Estimated by a model fitted to DFT

The 1NN complex of one Ba atom in place of a host Hf atom with Sr on the Hf sublattice in monoclinic HfO2 was studied in ML-predicted HSE06, where its association energy for Ba_Hf(0) + Sr_Hf(-2) → Ba_Hf–Sr_Hf(-2) equals 1.03 eV.